Every entry in this file is a machine-learned estimate of what the listed functional would return, not a calculated or measured result. Some random noise has been added.

Method: ML-predicted r2SCAN+rVV10; property: relaxed work of separation (impurity left on the energetically preferred surface); structure: the Al(111)/rutile-type MgF2(110) stack with 3.8 O atoms per square nanometre between the layers (remark: this method failed a lab check: a work of adhesion's change between two substrates); value: 0.65 J/m².
The predicted film-substrate work of separation (including relaxation, with the impurity remaining on the surface where it is more stable) for RuAl(110) in contact with VC(001) (rock salt structure) across an interface containing 0.17 ML of F (remark: not checked against measurements), using ML-predicted r2SCAN, is 1.25 J/m².
Property: film-substrate work of separation (including relaxation, with the impurity remaining on the surface where it is more stable); system: a film of Bi(0001) on Al-ended 211 MAX-type V2AlC(0001) with Cr impurities at 2.6e14 cm⁻² at the interface (remark: not checked against measurements); ML-predicted r2SCAN value: about 0.8 J/m².
ML-predicted r2SCAN+rVV10 relaxed work of separation for Ga(010) deposited over 3.1 atoms of Cl per square nanometre on FeSi-type CoSi(001) (remark: this method has passed no lab check, and failed one on pairs that react): about 1.7 J/m².
This section concerns a film of NiAl(110) on CuAl2-type Ni2B(112) with 8.0 Ti atoms per square nanometre at the interface (remark: this method has passed no lab check, and failed one on pairs that react), whose impurity-modified work of separation in ML-predicted r2SCAN+rVV10 is 3.6 J/m2.
Note that the ML-predicted r2SCAN work of adhesion (energy per area to part the interface into relaxed surfaces, leaving the impurity where the energy is lower) for the interface between Pd(001) and Sr-ended SrSnO3(010) (orthorhombic perovskite structure) containing 12.3 atoms/nm² of Mg (remark: not checked against measurements) is 1.0 J/m2.
Result for an overlayer of Y(0001) on MoB(112) (α-MoB structure) with 7.8e14 Mn atoms per square centimetre at the buried interface (remark: this method has passed no lab check, and failed one on pairs that react), ML-predicted r2SCAN+rVV10 level, relaxed work of separation (cost per unit area of detaching the film, with the impurity on the more favourable face): 4.0 J/m².
Within ML-predicted r2SCAN+rVV10, the interfacial work of separation (both surfaces relaxed, impurity retained by the one that binds it more strongly) for the NiAl(110)/WSi2(001) (molybdenum disilicide structure) interface after the addition of 0.43 ML of S (remark: this method has passed no lab check, and failed one on pairs that react) comes to about 1.5 J/m2.
Note on Tl(0001) deposited over F at an areal density of 11.6 nm^-2 on MoB2(01-12) (rhombohedral MoB2 structure) (remark: this method has passed no lab check, and failed one on pairs that react): work of separation (relaxed, with the impurity staying on whichever surface gives the lower energy) with ML-predicted r2SCAN+rVV10 is about 1.13 J/m².
